Calculated results with some random noise added

Within approximate r²SCAN, P migration by the interstitial mechanism in Al2O3 [C2/m] (θ-phase, charge +5) (remark: r2SCAN's barrier changed by +0.41 eV from the smaller supercell to the larger, so it may not be converged in the cell's size; In r2SCAN a form with the displaced host atom further from the guest, or the host further rearranged, lies up to 0.6 eV below the lowest compact form) is found to have a ΔEm ([0 1 0] direction) of 2.4 eV. A nearest-neighbor Ti_Hf–N_O pair in hafnium oxide [No. 29] was studied in approximate HSE (remark: the host may rearrange around N_O–Ti_Hf(+5); the host may rearrange around N_O(+5); N_O(+5) may not be converged), where its complex binding energy for N_O[5+] + Ti_Hf[0] -> (N_O–Ti_Hf)[5+] (positive = bound) equals 1.13 eV. Zr vacancy in monoclinic ZrO2 [P21/c] was studied in approximate HSE (remark: the host may rearrange around v_Zr(0); the host may rearrange around v_Zr(-1); v_Zr can rearrange into a lower defect), where its (0/-) acceptor level above the valence band equals 2.1 eV.